Learned estimates of DFT results for materials that may not exist.

LaAgAuIn (F-43m, no. 216) by ML-DFT-r2SCAN -> E 48.9 GPa